# Output of a DFT surrogate for materials that may not exist (not calculations)

ML-DFT-HSE06 run on CaYBO4 (Cmcm) finished: predicted direct gap Eg,dir with spin-orbit coupling included = 5.7 eV
ML-DFT-HSE06 run on Ba2ScBi3O8 (P21) finished: predicted direct gap Eg,dir with spin-orbit coupling included = 2.8 eV
ML-DFT-HSE06 run on Ca9Cd3In4Se16Cl4 (I4/mcm, tetragonal) finished: predicted direct gap Eg,dir with spin-orbit coupling included = 2.3 eV
ML-DFT-HSE06 run on Cs7RbHg2Au3N3F32 (P-1, triclinic) finished: predicted direct gap Eg,dir with spin-orbit coupling included = 3.3 eV
ML-DFT-HSE06 run on Ca4Sb2O (P21/m, monoclinic) finished: predicted direct gap Eg,dir with spin-orbit coupling included = 1.0 eV
ML-DFT-HSE06 run on KLa3P2S10 (P21/m) finished: predicted direct gap Eg,dir with spin-orbit coupling included = 3.1 eV
ML-r2SCAN+rVV10 run on RbTl2TaSe4 (I-42m, tetragonal) finished: predicted direct gap Eg,dir with spin-orbit coupling included = 2.3 eV
ML-DFT-r2SCAN run on Y3RbSnSe7 (P63, hexagonal) finished: predicted direct gap Eg,dir with spin-orbit coupling included = 1.9 eV
ML-DFT-HSE06 run on Zn4Cu2Hg3I9Cl3 (P-1, triclinic) finished: predicted direct gap Eg,dir with spin-orbit coupling included = 2.4 eV
ML-DFT-HSE06 run on Cs2HgBr3I (Immm, orthorhombic) finished: predicted direct gap Eg,dir with spin-orbit coupling included = 2.1 eV
ML-r2SCAN+rVV10 run on CsIn2Ca2Br7 (Imm2, orthorhombic) finished: predicted direct gap Eg,dir with spin-orbit coupling included = 3.0 eV
ML-DFT-HSE06 run on C2H6Te2 (C2/c, monoclinic) finished: predicted direct gap Eg,dir with spin-orbit coupling included = 2.0 eV
ML-DFT-HSE06 run on TlPaI6 (C2/m, monoclinic) finished: predicted direct gap Eg,dir with spin-orbit coupling included = 2.1 eV
ML-r2SCAN+rVV10 run on YSI (C2/m, monoclinic) finished: predicted direct gap Eg,dir with spin-orbit coupling included = 2.7 eV
ML-DFT-HSE06 run on V3Ir3Se10S5 (Pmmn, orthorhombic) finished: predicted direct gap Eg,dir with spin-orbit coupling included = 0.9 eV
ML-r2SCAN+rVV10 run on C11H10F3BrN2O3Te (P-1, triclinic) finished: predicted direct gap Eg,dir with spin-orbit coupling included = 2.8 eV
ML-DFT-HSE06 run on FTcO3N (Pnma, orthorhombic) finished: predicted direct gap Eg,dir with spin-orbit coupling included = 3.1 eV
ML-DFT-HSE06 run on Mg2Al2S5 (P-3m1) finished: predicted direct gap Eg,dir with spin-orbit coupling included = 3.1 eV
ML-DFT-HSE06 run on Rb2NaSrF5 (Cmc21, orthorhombic) finished: predicted direct gap Eg,dir with spin-orbit coupling included = 7.8 eV
ML-DFT-r2SCAN run on Sr3WO5Cl2 (Pnma) finished: predicted direct gap Eg,dir with spin-orbit coupling included = 4.3 eV
ML-DFT-HSE06 run on La2SrHfO6 (R-3, rhombohedral) finished: predicted direct gap Eg,dir with spin-orbit coupling included = 5.9 eV
ML-DFT-HSE06 run on NaCe2N3 (P63/mmc, hexagonal) finished: predicted direct gap Eg,dir with spin-orbit coupling included = 2.4 eV
ML-DFT-HSE06 run on Rb3H6TeO6F3 (R-3c) finished: predicted direct gap Eg,dir with spin-orbit coupling included = 5.7 eV
ML-DFT-HSE06 run on LaScV2Pd2O12 (Cc) finished: predicted direct gap Eg,dir with spin-orbit coupling included = 2.7 eV